Approximate values from a learned model.

Crystal; Symmetry; Case; Method; Remark; Result
SrZr0.25Ti0.75O3/Na0.5Ag0.5NbO3 heterojunction, strained to SrTiO3 (001); -; -; an ML model of a dielectric-dependent hybrid + spin-orbit coupling; this method failed a lab check; electron barrier from SrZr0.25Ti0.75O3 into Na0.5Ag0.5NbO3 -0.51 eV
In3H27C22O16; P3, no. 143; -; ML-hybrid DFT (HSE06); -; predicted energy band gap 4.52 eV
HfFePd2; P4/mmm; (111) surface; ML-DFT (r2SCAN); -; vacuum work function 4.55 eV
Ti; P63/mmc; dilute Zn solute; ML-DFT (r2SCAN); -; dissolution energy from the elemental solute -0.25 eV
body-centered cubic Ta; -; P as a dilute alloying solute; ML-DFT (r2SCAN); -; dissolution energy from the elemental solute -0.73 eV
Pb(001) on NaCl(001) (rock salt structure); -; -; ML-r²SCAN+rVV10 with HSE06 band edges; -; n-type Schottky barrier 2.87 eV
LiCaSc3GeS4; Cm; (110) surface; ML-DFT (r2SCAN); -; ionization energy 3.92 eV
Y2(CN2)3; C2/m; In on Y's site; ML-hybrid DFT (HSE06); further charges may be stable; E(0/-) - E_VBM 2.77 eV
MgGeN2; Pna21, no. 33; antisite Ge on the N sublattice (GeN); ML-r²SCAN with HSE06 band edges; further charges may be stable; E(+/0) - E_VBM 1.55 eV
Na7O2FCl2; I4/mmm, no. 139; -; ML-DFT (r2SCAN); -; heat of formation -1.90 eV/atom
ZrOCl; Pmmn, no. 59; -; ML-r²SCAN+rVV10; -; bulk elastic modulus 47.3 GPa
silver aluminum chloride AgAlCl4; P-42c, no. 112; -; ML-hybrid DFT (HSE06); -; predicted energy band gap 5.09 eV